Estimates, from a fitted model

Columns: ML-estimated minimum direct gap [eV]; ML-estimated indentation hardness [gigapascals]
Cu1.56As0.4S, 1.45 2.0
Ge3OsAs3, 1.03 7.6
AuSb2H15C5Cl4, 2.89 1.1
CrTlTe2, 0.48 1.4
KSbTe2, 1.00 0.74
ZnScCsO3, 5.12 5.6
PbSn6Se10, 0.85 1.3
Ag3TaSe4, 2.59 1.2